Estimates for ideal, clean interfaces

Within ML-predicted r2SCAN+rVV10, P-43m Cu$_3$TaSe$_4$(100) with an I-4 Cu$_2$ZnSnS$_4$(001) overlayer is found to have a work of separation per unit area of 1.14 J/m^2.

P6$_3$/mmc Ti$_3$Al(0001) with a P4/mmm SrNb$_4$O$_6$(001) overlayer was studied in ML-predicted r2SCAN+rVV10, where its work of separation per unit area equals 2.14 J/m^2.

Within ML-predicted r2SCAN+rVV10, F-43m GaP(111)B with a P-3m1 HfTe$_2$(0001) overlayer (remark: this method failed a lab check: work of separation) is found to have a work of separation per unit area of 0.45 J/m^2.

R-3m Bi$_2$Te$_2$Se(0001) with a P6$_3$/mmc Ti$_2$InN(0001) overlayer was studied in ML-predicted r2SCAN+rVV10 (remark: this method failed a lab check: work of separation), where its work of separation per unit area equals 2.21 J/m^2.